# Properties predicted by machine learning for real and hypothetical materials

* Ba2CaZnRuN5 (P4/mmm): ML-r2SCAN+rVV10 plasma frequency 2.01 eV
* La2 Pd3 Rh1 Sb4 (P4̄m2): ML-r2SCAN meta-GGA plasma frequency 3.58 eV